ML-r²SCAN predicts that La2PdPt3Al4 (P-4m2) has a position of the lowest plasmon resonance of 13.6 eV. ML-r²SCAN gives Mg10Ag12Pd5Au (Amm2) a position of the lowest plasmon resonance of 8.7 eV. ML-r²SCAN predicts that PdY2In3 (P4/mmm) has a position of the lowest plasmon resonance of 12.4 eV. ML-r²SCAN gives Rh5InAs2 (Pbam) a position of the lowest plasmon resonance of 19.3 eV. ML-r²SCAN predicts that Y2PtZn (P4/mmm) has a position of the lowest plasmon resonance of 12.5 eV. ML-r²SCAN gives LaCu2IrAl4 (R-3m) a position of the lowest plasmon resonance of 14.8 eV. ML-r²SCAN gives W6CoSb (Pm-3) a position of the lowest plasmon resonance of 22.1 eV. ML-r²SCAN gives Y4Ir2GaSi4 (C2/m) a position of the lowest plasmon resonance of 16.5 eV.